Estimates, from a fitted model

# ML-estimated bandgap [electronvolts]; ML-estimated highest Γ-point phonon frequency [cm⁻¹]
Ca3MgCr2Si4O15: 3.62, 990
Ba2RbReIr2O10: 0.59, 863
La2CoTi0.8Zr0.2O6: 1.62, 720
CuSiN2: 2.44, 917
BaRbAsSe3: 2.02, 264
YPtO3: 1.31, 655
Ag7Co2O6 [C2/c]: 1.00, 563
Si0.6Ti0.4O2: 3.89, 1117
GdMg2H7Mn0.3Cd0.7: 2.24, 1374
Ca2SnTe4: 0.78, 221
NdCr4Ga3O12: 2.91, 741
KCd4B5Se12: 2.40, 769
Br0.75F0.25 [Cmce]: 2.31, 466
H4BrN0.97Li0.03: 5.63, 2843
Sr0.6Ba1.4SmSbO6: 4.14, 739
Sr4HfRu3O12: 0.58, 738
Ca2CdWO6: 3.47, 809
Zn0.15Mg2.85AsN: 1.49, 541
Sr3Tm2(PS4)4: 3.11, 582
Al0.195Fe2.51B0.065O4: 2.26, 787
Li7Mg2VO8 [P2_1/c]: 3.38, 768
InSb2S4I: 1.78, 322
Ca3SbP3N6: 2.98, 1095
Co0.402Ir0.268Se2: 0.64, 292
BaHo2Zn0.4Cu0.6O5: 2.53, 708
Tl2InAl0.05Ga0.95Se4: 1.58, 299
YbSm0.94In0.06Se3: 1.26, 205
V2Pb4S6O21: 3.06, 1202
BaLa2CdO5 [I4/mcm]: 4.11, 590
La4Yb2S9: 1.84, 315
BaMgN2Zn: 2.05, 614
Na0.9Li0.1OsO3: 0.06, 707